Task: estimate the ML model of a learned potential result for glassy Si0.81Sr0.19O1.45N0.24.
Answer: dens. 2.8 g/cm^3

Task: estimate the ML-DD-RSH-CAM result for an aluminum substitutional on tin (AlSn) in Ag2CdSnS4 in Pc, no. 7 (remark: further charges may be stable).
Answer: (0/-) CTL above the VBM 0.3 eV

Task: estimate the ML-r²SCAN+rVV10 with HSE06 band edges result for LaYO3(110) contacted by Mo2N(001) (remark: this method failed a lab check).
Answer: n-SBH 2.6 eV

Q: What does ML-r²SCAN with HSE06's shift give for glassy Zn22Te51Se7S20 (at.%) (remark: a learned potential made the glass; this method failed a lab check)?
A: The predicted optical gap E_opt from Tauc extrapolation is 0.8 eV.

Q: What does ML-r2SCAN give for FeOHf in C2/m, no. 12?
A: The formation energy per atom is -1.7 eV/atom.

Task: estimate the ML-r²SCAN+rVV10 result for (NH4)2HSbO4 in P21, no. 4.
Answer: average electron effective mass 0.6 m0

Q: What does ML-r²SCAN with hybrid band edges give for amorphous Pr0.7Ta0.3O1.8 deposited on GaN (remark: a learned potential made the glass; this method failed a lab check; 4f levels left out)?
A: The conduction band discontinuity (Pr0.7Ta0.3O1.8 relative to GaN) is 1.7 eV.

Q: What does ML-HSE06 give for a silicon substitutional on vanadium (Si(V)) in Cu6NbVTe8 in P-42m, no. 111 (remark: further charges may be stable)?
A: The (0/-) CTL above the VBM is 0.2 eV.

Task: estimate the ML-r²SCAN+rVV10 with HSE06 band edges result for monolayer MoSi2N4 on TiS2 (remark: this method failed a lab check).
Answer: n-SBH 1.9 eV

Q: What does ML-r2SCAN give for Nb12V24Ga9P2Pd in P-3m1, no. 164?
A: The predicted E_g is 0.0 eV.

Task: estimate the ML-r²SCAN+rVV10 result for glassy Ge33Sb9Se23S35 (at.%) (remark: a learned potential made the glass).
Answer: Young's modulus (Y) 23 GPa

Task: estimate the ML-r2SCAN result for Na6MgF8 in Pmna.
Answer: isotopically pure average lattice thermal conductivity at 300 K (r2SCAN, BTE) 3 W/mK